Estimated by a model fitted to DFT

m-HfO2, nearest-neighbor pair of a beryllium atom at an interstitial site and iodine in place of one oxygen atom; ML-HSE06; pair binding energy for a Fermi level at the host's own trapped hole's level -1.98 eV
4H-SiC (P63mc), germanium on the carbon site paired with a silicon interstitial; ML-estimated HSE06; pair binding energy (Ge_C(0) + Si_i(+2) → Ge_C–Si_i(+2)) 0.48 eV